Neural-network predictions for known or invented materials (not calculations)

## Sc₃TiO₂N₂ (No. 166)
ML-r2SCAN results
plasma frequency: 4.48 eV

## Cs₃Bi₂Br₉ (No. 164)
ML-r2SCAN+rVV10 results
hole effective mass: 1.09 m₀